Approximate values from a learned model for possibly hypothetical materials (not simulated directly):

[ML-r²SCAN+rVV10] Ta(110)/MoO2(−101) stack (remark: this method failed a lab check): interface separation energy = 3.62 J/m2